## (011)-oriented AgYS2 surface in P212121, #19, from the bulk band edges
ML-r2SCAN meta-GGA results
ionization potential: 5.81 eV

## (0001)-oriented Ba3BN3 surface in P63/m, #176, from the bulk band edges
ML-HSE06 hybrid DFT results
ionization potential: 2.59 eV

## (10-11)-oriented Cd2BaAs2 surface in P-3m1, #164, from the bulk band edges
ML-r²SCAN+rVV10 results
ionization potential: 3.77 eV

## (10-10)-oriented YCl3O12 surface in P63/m, #176, from the bulk band edges
ML-HSE06 hybrid DFT results
ionization potential: 10.59 eV

## (0001)-oriented Zn2NaKP2 surface in P-3m1, #164, from the bulk band edges
ML-r2SCAN meta-GGA results
ionization potential: 1.72 eV

## (103)-oriented VCr2Ag2S6 surface in C2/m, #12, from the bulk band edges
ML-HSE06 hybrid DFT results
ionization potential: 6.25 eV

## (001)-oriented GeSe surface in Pnma, #62, from the bulk band edges
ML-HSE06 hybrid DFT results
ionization potential: 5.06 eV

## (010)-oriented Cu3PO4 surface in Pmn21, #31, from the bulk band edges
ML-r2SCAN meta-GGA results
ionization potential: 4.97 eV

## SrMgSbF in P4/nmm, (102) surface, from the bulk band edges
ML-HSE06 hybrid DFT results
ionization potential: 4.11 eV

## MnFeO3 in R-3c, (10-17) surface, from the bulk band edges
ML-r²SCAN+U results
ionization potential: 5.87 eV

## (10-12)-oriented Ag2CaBaP2 surface in P-3m1, #164, from the bulk band edges
ML-r²SCAN+rVV10 results
ionization potential: 2.93 eV

## (001)-oriented Ge2OF2 surface in C2/m, #12, from the bulk band edges
ML-r²SCAN+rVV10 results
ionization potential: 5.93 eV

## (001)-oriented ThCuNTe surface in P4/nmm, #129, from the bulk band edges
ML-HSE06 hybrid DFT results
ionization potential: 5.10 eV

## (10-1)-oriented Sc4Na2O2Br9 surface in P21/m, #11, from the bulk band edges
ML-r2SCAN meta-GGA results
ionization potential: 3.82 eV

## B2SbP in I-42d, (110) surface, from the bulk band edges
ML-r²SCAN+rVV10 results
ionization potential: 5.02 eV

## RbBa2BrO6 in R3m, (02-21) surface, from the bulk band edges
ML-r2SCAN meta-GGA results
ionization potential: 4.37 eV